Estimated by a model fitted to DFT

| compound | case | method | remark | (4+/3+) defect level above the top of the valence band [eV] |
|---|---|---|---|---|
| ceria (cerium(IV) oxide) | Cu_i–V_O center | ML-predicted DFT-HSE06 | shallow levels aren't counted | 1.36 |